Machine-learning estimates for real and hypothetical materials.

Au₂Fe₄Ir in C2/m, no. 12 by ML-r²SCAN -> magnetisation 1.553 T
IrLa₂Sc₅ in Pnma, no. 62 by ML-r²SCAN -> magnetisation 0.045 T